formula  symmetry  functional  result
Ta2Nb5V  I4/mmm, No. 139  ML-r²SCAN  shear modulus 40.2 GPa
Er3Si5/GaN(10-10) metal-semiconductor junction  -  ML-r²SCAN  interface energy 0.12 J/m^2